formula & method & remark & result \\
\hline
interface of Ge$_{0.28125}$Si$_{0.71875}$ with Ge, (001) orientation, at the in-plane lattice constant of Ge$_{0.9}$Sn$_{0.1}$ & ML-HSE06+SOC & this method failed a lab check & hole barrier from Si$_{0.71875}$Ge$_{0.28125}$ into Ge -0.35 eV \\
In0.9375Al0.0625As0.875Sb0.125/GaSb on GaAs0.375Sb0.625(001) & ML-HSE06+SOC & this method failed a lab check & hole barrier from In$_{0.9375}$Al$_{0.0625}$As$_{0.875}$Sb$_{0.125}$ into GaSb -0.53 eV \\
interface of GaAs with In$_{0.4375}$Al$_{0.1875}$Ga$_{0.375}$As, (001) orientation, at the in-plane lattice constant of GaAs & ML-HSE06+SOC & this method failed a lab check & hole barrier from GaAs into In$_{0.4375}$Al$_{0.1875}$Ga$_{0.375}$As -0.05 eV \\
AlAs0.8125P0.1875/Al0.375Ga0.625As on GaSb(110) & ML-HSE06+SOC & this method failed a lab check & hole barrier from AlAs$_{0.8125}$P$_{0.1875}$ into Al$_{0.375}$Ga$_{0.625}$As -0.35 eV \\
interface of Ga$_{0.25}$Al$_{0.75}$Sb with AlAs, (001) orientation, at the in-plane lattice constant of GaAs$_{0.125}$Sb$_{0.875}$ & ML-HSE06+SOC & this method failed a lab check & hole barrier from Al$_{0.75}$Ga$_{0.25}$Sb into AlAs 0.65 eV \\
interface of Al$_{0.625}$Ga$_{0.375}$As$_{0.8125}$Sb$_{0.1875}$ with InAs, (001) orientation, at the in-plane lattice constant of Si$_{0.5}$Ge$_{0.5}$ & ML-HSE06+SOC & this method failed a lab check & hole barrier from Al$_{0.625}$Ga$_{0.375}$As$_{0.8125}$Sb$_{0.1875}$ into InAs -0.31 eV \\
interface of InSb$_{0.125}$As$_{0.875}$ with In$_{0.375}$Al$_{0.625}$As$_{0.6875}$Sb$_{0.3125}$, (001) orientation, at the in-plane lattice constant of In$_{0.3125}$Ga$_{0.6875}$Sb & ML-HSE06+SOC & this method failed a lab check & hole barrier from InAs$_{0.875}$Sb$_{0.125}$ into In$_{0.375}$Al$_{0.625}$As$_{0.6875}$Sb$_{0.3125}$ -0.01 eV \\
interface of Al$_{0.875}$In$_{0.125}$P with CdSe$_{0.25}$S$_{0.75}$, (001) orientation, at the in-plane lattice constant of GaAs & ML-HSE06+SOC & this method failed a lab check & hole barrier from In$_{0.125}$Al$_{0.875}$P into CdS$_{0.75}$Se$_{0.25}$ 0.38 eV \\
interface of InSb$_{0.25}$As$_{0.75}$ with AlSb$_{0.875}$As$_{0.125}$, (110) orientation, at the in-plane lattice constant of InAs & ML-HSE06+SOC & this method failed a lab check & hole barrier from InAs$_{0.75}$Sb$_{0.25}$ into AlAs$_{0.125}$Sb$_{0.875}$ 0.17 eV \\
interface of GaN with Zn$_{0.625}$Mg$_{0.375}$O, (0001) orientation, at the in-plane lattice constant of Mg$_{0.3125}$Zn$_{0.6875}$O & ML-HSE06+SOC & this method failed a lab check & hole barrier from GaN into Mg$_{0.375}$Zn$_{0.625}$O 0.34 eV \\
interface of In$_{0.25}$Ga$_{0.75}$As$_{0.8125}$Sb$_{0.1875}$ with AlSb$_{0.8125}$As$_{0.1875}$, (001) orientation, at the in-plane lattice constant of Al$_{0.4375}$Ga$_{0.5625}$Sb & ML-HSE06+SOC & this method failed a lab check & hole barrier from In$_{0.25}$Ga$_{0.75}$As$_{0.8125}$Sb$_{0.1875}$ into AlAs$_{0.1875}$Sb$_{0.8125}$ 0.29 eV \\
Al0.4375Ga0.5625Sb/In0.25Al0.75As0.625Sb0.375 on AlAs0.1875Sb0.8125(110) & ML-HSE06+SOC & this method failed a lab check & hole barrier from Al$_{0.4375}$Ga$_{0.5625}$Sb into In$_{0.25}$Al$_{0.75}$As$_{0.625}$Sb$_{0.375}$ 0.46 eV \\
interface of In$_{0.8125}$Al$_{0.125}$Ga$_{0.0625}$As with In$_{0.8125}$Al$_{0.1875}$As$_{0.125}$P$_{0.875}$, (001) orientation, at the in-plane lattice constant of InP & ML-HSE06+SOC & this method failed a lab check & hole barrier from In$_{0.8125}$Al$_{0.125}$Ga$_{0.0625}$As into In$_{0.8125}$Al$_{0.1875}$As$_{0.125}$P$_{0.875}$ 0.47 eV \\
interface of Ge with InP, (001) orientation, at the in-plane lattice constant of GaAs & ML-HSE06+SOC & this method failed a lab check & hole barrier from Ge into InP 0.80 eV \\
interface of In$_{0.3125}$Ga$_{0.6875}$As$_{0.75}$Sb$_{0.25}$ with Hg$_{0.5}$Cd$_{0.5}$S$_{0.6875}$Se$_{0.3125}$, (001) orientation, at the in-plane lattice constant of InP & ML-HSE06+SOC & this method failed a lab check & hole barrier from In$_{0.3125}$Ga$_{0.6875}$As$_{0.75}$Sb$_{0.25}$ into Hg$_{0.5}$Cd$_{0.5}$S$_{0.6875}$Se$_{0.3125}$ 0.94 eV \\
interface of Al$_{0.6875}$In$_{0.3125}$N with Ga$_{0.625}$In$_{0.375}$N, (0001) orientation, at the in-plane lattice constant of GaN & ML-HSE06+SOC & this method failed a lab check & hole barrier from In$_{0.3125}$Al$_{0.6875}$N into In$_{0.375}$Ga$_{0.625}$N -0.38 eV \\